Surrogate-model predictions

- magnesium oxide (MgO) [Fm-3m], (Ti_Mg + Al_Mg) complex: ML-estimated HSE06 binding energy (positive if they attract) (Al_Mg(+1) + Ti_Mg(+2) → Al_Mg–Ti_Mg(+3)) -0.72 eV